* single-layer Bi2Te3 contacted by VS2: ML-r²SCAN+rVV10 unrelaxed work of separation 0.29 J/m²